Tm6Zr4Hg3Pd (P-6m2, hexagonal) by ML-DFT-r2SCAN => resistivity ρ at 300 K 112 μΩ cm
Tm2AlTe (Cmcm) by ML-PBEsol + SOC => resistivity ρ at 300 K 49 μΩ cm
Fe2IrGa (P6/mmm, hexagonal) by ML-DFT-r2SCAN => resistivity ρ at 300 K 23.3 μΩ cm
Ca6Ti2AlNi5Ag3 (Cm, monoclinic) by ML-DFT-r2SCAN => resistivity ρ at 300 K 48 μΩ cm
Ta7B4C4 (Immm, orthorhombic) by ML-DFT-r2SCAN => resistivity ρ at 300 K 24.8 μΩ cm
SiCu2P (I4_1/amd, tetragonal) by ML-DFT-r2SCAN => resistivity ρ at 300 K 17.6 μΩ cm
Ni8Ti (I4/mmm, tetragonal) by ML-DFT-PBEsol => resistivity ρ at 300 K 6.4 μΩ cm
DyAgGa (P6_3mc, hexagonal) by ML-DFT-PBEsol => resistivity ρ at 300 K 34.4 μΩ cm